These calculated values have been blurred a little, so none is exact

## alpha-alumina [R-3c], aluminum monovacancy complexed with a carbon dopant on an aluminum site
approximate HSE06 results
remark: v_Al can rearrange into a lower defect
E_bind (positive means attraction) for (C_Al–V_Al)⁺¹ from C_Al⁺¹ + V_Al⁰: 1.64 eV

## β-gallium oxide, titanium dopant on a gallium site complexed with a silicon dopant on a gallium site
approximate HSE06 results
E_bind (positive means attraction) for (Si_Ga–Ti_Ga)⁺¹ from Si_Ga⁺¹ + Ti_Ga⁰: 0.35 eV

## baddeleyite (zirconia), niobium dopant on a zirconium site complexed with a lanthanum dopant on a zirconium site
approximate HSE06 results
E_bind (positive means attraction) for (La_Zr–Nb_Zr)⁰ from La_Zr⁻¹ + Nb_Zr⁺¹: 0.44 eV

## ZrSiO4 [I41/amd], interstitial H next to interstitial H
approximate HSE06 results
E_bind (positive means attraction) for neutral defects: 3.27 eV